Within ML-r2SCAN+U+rVV10, RhBi6Ga3Al2O18 [P21/c] is found to have an E_f of -1.85 eV per atom.

V_Zn migration in ZnTlAsO4 [P21] (ion charge: 2, path: the easiest) was studied in ML-HSE06 on a learned potential's paths, where its E_mig equals 1.01 eV.

Within ML-DFT-r2SCAN, LiS [P21/c] (at 300 K) is found to have an isotopically pure κph of 2.40 W/m·K.

Within ML-DFT-r2SCAN, Mg6Be23(3 1 1) surface [Fm-3m] is found to have a surface energy of 1.61 J/m^2.

amorphous Ta21.2Si8.6O70.2 was studied in ML-DFT-r2SCAN (remark: a learned potential made the glass), where its total dielectric constant (electronic + ionic) equals 12.4.

Within ML-r2SCAN+rVV10, LaC9(30-31) surface [P6/mmm] is found to have an E_vac − EF of 3.19 eV.

the a-SiO2/crystalline NbTiN2 interface was studied in ML-DFT-r2SCAN (remark: a learned potential made the glass), where its work of adhesion Wad for rigid separation equals 0.79 J/m^2.

Within ML-r2SCAN+rVV10, ZrY2Cs2Se6 [C2/m] is found to have a conduction-band effective mass of 0.71 m0.

amorphous gallium-sulfur (16 at.% Ga and 84 at.% S) was studied in ML-r2SCAN+D3 (remark: a learned potential made the glass), where its ΔEf equals -0.16 eV per atom.

Within ML-r2SCAN with hybrid band edges, a-B0.8Mg0.2O1.2N0.13 on a 4H-SiC substrate (remark: a learned potential made the glass; this method failed a lab check) is found to have a conduction-edge offset (B0.8Mg0.2O1.2N0.13 relative to 4H-SiC) of 2.77 eV.

Within ML-r2SCAN+rVV10, monolayer ZrSe2 on Tl(0001) is found to have a work of adhesion W_adh for rigid separation of 0.62 J/m^2.

Within ML-DFT-HSE06, URb5O6 [C2] is found to have a predicted electronic band gap of 3.48 eV.

Within ML-r2SCAN+rVV10, Tl(0001) on B-ended ScB2(0001) (aluminium diboride structure) (remark: this method failed a lab check) is found to have a work of separation of 2.05 J/m^2.

F-43m ZnTe(111)B on Fm-3m CsF(100) was studied in ML-r2SCAN+rVV10 with HSE06 band edges, where its ΔEv (ZnTe relative to CsF) equals 3.72 eV.

Within ML-DFT-r2SCAN, N in Al at 400 K is found to have a ΔG_seg (bulk → GB) of -0.41 eV.

Within ML-DFT-r2SCAN, AlPd3(1 1 1) surface [Pm-3m] is found to have a r²SCAN adsorption energy of H of -0.64 eV.